Machine-learning estimates for real and hypothetical materials.

ML-r²SCAN+rVV10 gives Ag(111) on LaPO4(010) (monazite structure) (remark: this method failed a lab check) a work of separation of 0.49 J/m².
ML-r2SCAN predicts that a dilute V dopant in cubic Al (Fd-3m) has a heat of solution from its element of -0.59 eV.
ML-r2SCAN gives monoclinic STeO5(001) surface (C2/c) (from the bulk band edges) an ionization potential of 7.84 eV.
ML-PBEsol with spin–orbit coupling predicts that tetragonal TiGeSe (P4/nmm) has a resistivity at 300 K of 32.5 μΩ cm.
ML-r2SCAN predicts that Nb and Ge on each other's sites in Nb5Ge3 (I4/mcm) (charge: 0) has an energy to exchange two nearby atoms of 3.27 eV.
ML-r²SCAN with HSE06 band edges gives a vacancy on the Y sublattice (VY) in orthorhombic RbYMo2O8 (Pbcn) (remark: further charges may be stable) a transition level above valence band (0/-1) of 1.95 eV.
ML-r2SCAN gives SrCuSO6 (P-31c) a mean electron effective mass of 5.9 electron masses.
ML-r2SCAN gives a neutral Se vacancy in Ca4SnSe2S3 (Imm2) (Se-rich) a formation energy of 3.88 eV.
ML-HSE06 on a learned potential's paths gives Mg vacancy hopping in rhombohedral Mg4TeSe3 (R3m) (ion charge: 2, path: the easiest) a migration barrier of 0.76 eV.
ML-RPBE predicts that trigonal CuGePTe(0001) surface (P-3m1) has an adsorption energy of H by RPBE of 0.44 eV.
ML-HSE06 predicts that rhombohedral NiOsF6 (R-3) has a predicted band gap of 2.26 eV.
ML-HSE06 with spin–orbit coupling gives an AlPSb (Sb content 75%)/InAlP (In content 93.75%) heterostructure, strained to InP (001) (remark: this method failed a lab check) a hole barrier from the first layer into the second of 0.68 eV.